Surrogate-model predictions

formula & space group & system & method & remark & result \\
\hline
BN & F-43m & Ta on B's site next to interstitial Mn & ML-HSE & shallow levels aren't counted & transition level ε(3+/2+) measured from the VBM 2.11 eV \\
TaN & P-6m2 & Cu migration by the vacancy mechanism, WC-type, on N's site, paired with a vacancy of N & surrogate r²SCAN & - & migration barrier 4.71 eV \\
InP & - & Ni$_{i}$-Sn$_{In}$ pair & ML-estimated HSE & - & binding energy E$_{b}$ for neutral defects (energy cost of separating the pair) 0.07 eV \\
3C-SiC & - & H$_{i}$-Ge$_{Si}$ pair & surrogate HSE & - & binding energy E$_{b}$ for neutral defects (energy cost of separating the pair) 0.13 eV \\